# Approximate values from a learned model for real and hypothetical materials

According to ML-r²SCAN, BaBi2Mn2O7 (space group I4/mmm) has a shear modulus μ of 65 GPa.

At the ML model of a dielectric-dependent hybrid+SOC level, NaSbO3/K0.5Na0.5SbO3 on CaZrO3(001) (remark: this method failed a lab check) shows a valence band discontinuity ΔE_v (positive if higher in NaSbO3) of -0.11 eV.

According to ML-PBEsol, the (011) surface of La4B16TeS3 (space group P-1) has a surface energy per unit area of 1.15 J m-2.

At the ML-r2SCAN with hybrid band edges level, the interface between a-HfGeO4 and single-layer molybdenum disulfide (remark: a learned potential made the glass; this method failed a lab check) shows a ΔE_c (barrier for electrons) of 1.50 eV.

According to ML-r²SCAN, ordered W2In0.5Ga0.5 (space group P-6m2) has a shear modulus μ of 92 GPa.

At the ML-r²SCAN level, the a-HfO2/largely disordered cadmium interface (remark: a learned potential made the glass) shows a rigid work of separation of 0.52 J m-2.

At the ML-r2SCAN+rVV10 level, I4/mmm Ca4P2O(101) on Pnma YAlO3(100) (remark: this method failed a lab check) shows an ideal work of separation (W_sep) of 1.38 J m-2.

According to ML-r²SCAN, NbNi3/zinc telluride (001) has a γ_int of 1.19 J m-2.

At the ML-HSE06+SOC level, In0.6875Al0.3125P/Cd0.1875Mg0.8125S0.9375Te0.0625 on GaAs(001) (remark: this method failed a lab check) shows a conduction band discontinuity ΔE_c (positive if higher in Cd0.1875Mg0.8125S0.9375Te0.0625) of -0.02 eV.

According to ML-r2SCAN with HSE06 band edges, Mg on Cu's site in CuGa2AsSe2 (space group I-4m2) (remark: further charges may be stable) has a (+1/0) donor level above the valence band of 0.88 eV.

According to ML-r2SCAN+rVV10, double-layer CuS2Br (remark: this method failed a lab check) has a work of adhesion (W_ad) of 0.271 J m-2.

At the ML model of the study of adsorption in HSE06+D4 (starting from r2SCAN's structures) level, the (110) surface of ZnNiP2O7 (space group P21/c) shows a H adsorption energy (HSE06+D4) of 0.56 eV.

According to ML-HSE06, a (116)-oriented In2AlAsP2 surface (space group I-4m2) (from the bulk band edges) has an ionization potential (IP) of 5.57 eV.

At the ML-r2SCAN+rVV10 level, RhTi4Te10 (space group C2/m) shows a predicted E_gap of 0.00 eV.

At the ML-r²SCAN level, BaRuIrO6 (space group C2/c) shows a hole effective mass m_h* of 5.0 m_e.

According to ML-r²SCAN, a dilute Pt solute in Nb (space group Im-3m) has an E_sol relative to the pure solute element of -1.91 eV.